Surrogate-model predictions

La (001) in contact with Mo2B (101) (CuAl2 structure)
functional: estimated r2SCAN+rVV10
remark: this method has passed no lab check, and failed one on pairs that react
work of separation: 3.2 J/m²

ZrTe2 (0001) [P-3m1]/Rb2HgO2 (001) [I4/mmm] interface
functional: estimated r2SCAN+rVV10
remark: this method failed a lab check: work of separation
work of separation: 0.3 J/m²

Pm-3m HfRu(100) on P63/mmc Ti2GaN(10-10)
functional: estimated r2SCAN+rVV10
work of separation: 2.9 J/m²

TiSe (10-10) [P6_3/mmc]/Ti5Si4 (001) [P4_12_12] interface
functional: estimated r2SCAN+rVV10
work of separation: 2.6 J/m²